{"compound": "Ge11H21AlO6", "space_group": "P-1", "method": "ML-HSE06", "predicted direct gap Eg^dir [eV]": 4.0}
{"compound": "K6Ti3ReI9Br12", "space_group": "I4/mmm", "method": "ML-r2SCAN+rVV10", "electron effective mass in the ab plane [m0]": 8}